| formula | space group | case | functional | remark | result |
|---|---|---|---|---|---|
| rhombohedral HgInPSe | R3m, rhombohedral | missing phosphorus atom (VP) | ML-hybrid DFT (HSE06) | further charges may be stable | (0/-) CTL above the VBM 0.68 eV |
| orthorhombic Sr₂ZnTe₂S | Cmc2₁, orthorhombic | strontium antisite on the zinc site (SrZn), defect formation energy minimized over growth conditions | ML-r2SCAN with HSE06 band edges | further charges may be stable | E_form (EF at midgap) 1.64 eV |
| hexagonal Cs₂Mo₃O₉(TeO₃) | P6₃, hexagonal | nitrogen replacing oxygen (NO) | ML-DD-RSH-CAM | further charges may be stable | (0/-) CTL above the VBM 2.70 eV |
| Cs2PbZnO4 | Pc | O vacancy, in the growth that favours it most | ML-r2SCAN with HSE06 band edges | further charges may be stable | E_form (EF at midgap) 0.40 eV |
| monoclinic Ce₂SiS₅ | P2₁/c, monoclinic | - | ML-r2SCAN and r2SCAN+rVV10 | - | ion-clamped dielectric constant 6.11 |
| monoclinic Tm₃Cu₄Sn₄ | C2/m, monoclinic | - | ML-DFT (r2SCAN) | - | bulk modulus K 92 GPa |
| MoTe₂ monolayer/Nb₂CS₂ | - | - | ML-r2SCAN+rVV10 with HSE06 band edges | this method failed a lab check | Schottky barrier to the conduction band 1.39 eV |
| CaPd6P4 | P-6m2 | neutral Ca vacancy, Ca-rich | ML-DFT (r2SCAN) | - | energy of formation 3.07 eV |
| triclinic Na₇Te₆F₃₁ | P1, triclinic | - | ML-DFT (r2SCAN) | - | formation energy per atom -2.53 eV per atom |
| non-crystalline Mg₀.₃₇Pb₀.₃₄In₀.₂₉O₁.₁₄₅ | - | - | ML-r2SCAN+rVV10 | a learned potential made the glass | Young's modulus of elasticity 62 GPa |
| orthorhombic C₅H₉NO₄ | Ibam, orthorhombic | - | ML-DFT (r2SCAN) | - | ion-clamped dielectric constant (r²SCAN) 2.50 |
| trigonal CsY₂AsS₂ | P-3m1, trigonal | - | ML-DFT (r2SCAN) | - | bulk modulus K 52 GPa |
| non-crystalline Sn₀.₅In₀.₃₈Ga₀.₁₂O₁.₇₅ | - | - | ML-DFT (r2SCAN) | a learned potential made the glass | DC dielectric constant 15.0 |
| orthorhombic RbAsS₃ | Immm, orthorhombic | oxygen replacing arsenic (OAs) | ML-r2SCAN with HSE06 band edges | further charges may be stable | (+/0) CTL above the VBM 0.76 eV |
| tetragonal CuMgSe₂(110) slab | I-42d, tetragonal | - | ML-DFT (r2SCAN) | - | γ_surf 0.45 J/m2 |
| orthorhombic TaMnP(001) slab | Pnma, orthorhombic | - | ML-DFT (r2SCAN) | - | E_vac − EF 4.15 eV |
| NiCo3 | Pmmm | - | ML-DFT (r2SCAN) | - | formation energy per atom 0.01 eV per atom |
| P-4m2 Si3Ge(210) [diamond structure (310)] on Pn-3m Cu2O(110) | - | - | ML-r2SCAN+rVV10 with HSE06 band edges | - | valence band step from Cu₂O to Si₃Ge 0.84 eV |
| Ag11IrSi12 | P1 | - | ML-r2SCAN, quasi-harmonic to first order | - | direction-averaged linear expansion coefficient αL(300 K) computed with the r2SCAN functional 13.0 ppm/°C |
| tetragonal Ca₄N₅(001) slab | I4/m, tetragonal | - | an ML model of the study of adsorption in HSE06 (starting from r2SCAN's structures) | - | hybrid-DFT (HSE06) adsorption energy for *O -0.13 eV |
| amorphous Al42Si35La23 oxide | - | - | ML-DFT (r2SCAN) | a learned potential made the glass | energy of formation -3.22 eV per atom |
| bismuth-II | - | Te at infinite dilution | ML-r2SCAN+rVV10 | - | E_sol relative to the pure solute element -0.19 eV |
| PtS₂ monolayer/Nb (100) | - | - | ML-r2SCAN+rVV10 with HSE06 band edges | this method failed a lab check | Schottky barrier to the conduction band 2.01 eV |
| orthorhombic Ca₄Ni₃In₁₆ | Pmm2, orthorhombic | - | ML-DFT (r2SCAN) | - | predicted band gap Eg 0.00 eV |